# Neural-network predictions for possibly hypothetical materials (not calculations)

crystal; space group; case; functional; remark; result
Ge3SnTe4; P4/mmm; (110) surface; ML-RPBE; -; RPBE adsorption energy of S 0.55 eV
Ac3Ba4H3K3N3O9; P-1, no. 2; -; ML-DFT (r2SCAN); -; CBM effective mass 1.77 m_0
CCaNi; P42/mmc, no. 131; -; ML-DFT (r2SCAN); -; bulk modulus B 105 GPa
HgMo3O16Y4; P2/c, no. 13; -; ML-r2SCAN+rVV10; -; bulk modulus B 124 GPa
C8Ta9Te4W (100); C2/c, no. 15; -; an ML model of the study of adsorption in HSE06 (starting from r2SCAN's structures); -; HSE06 adsorption energy of O 1.18 eV
Zr; P63/mmc, no. 194; Ca as a dilute alloying solute; ML-DFT (r2SCAN); -; dissolution energy from the elemental solute 1.10 eV
Si1−xGex (x = 0.625)–Si0.8125Ge0.125Sn0.0625 heterointerface, (001) orientation, at the in-plane lattice constant of Si; -; -; ML-HSE06 with spin–orbit coupling; this method failed a lab check; CBO (Si0.8125Ge0.125Sn0.0625 − Si0.375Ge0.625) -0.21 eV
Li(110) on Hf-ended SrHfO3(101); -; -; ML-r2SCAN+rVV10; this method failed a lab check; separation work 1.24 J/m²